None of the values below was calculated or measured; each is a machine-learned estimate of what the named method would yield. Some random noise has been added.

Our surrogate HSE estimate of the binding energy (positive if they attract) (between neutral defects) for the As–Ti complex (As_Y–Tiᵢ) in C-type yttrium oxide is 3.9 eV.
Using surrogate HSE, we find that the binding energy (positive if they attract) (between neutral defects) for a Bi–Ti defect pair (Bi_C–Ti_i) in 3C-silicon carbide is 0.01 eV.
Here the E_bind for neutral defects (positive means attraction) for a vacancy of O next to Ca on Si's site in ZrSiO4 (I41/amd) is given by surrogate HSE as 7.43 eV.
The short answer is that the surrogate HSE association energy for neutral defects (energy released on pairing) for As on La's site next to interstitial Ag in rhombohedral LaAlO3 (R-3c) is 3.5 eV.
The surrogate HSE value of the Eb (neutral defects, isolated defects minus complex) for the vanadium interstitial adjacent to substitutional tin on the silicon site in alpha-quartz SiO2 (P3221, trigonal) is about 2.9 eV.
The E_b for neutral defects (energy cost of separating the pair) for a hydrogen–hydrogen defect pair (H_{O}–H_{i}) in monoclinic zirconium dioxide, according to surrogate HSE, is 1.9 eV.
In this work, the defect-pair binding energy (all species neutral, positive for attraction) for Fe substituting for W and a vacancy left by a missing S atom on neighbouring sites in 1L WS2 at the surrogate HSE level is about 1.83 eV.
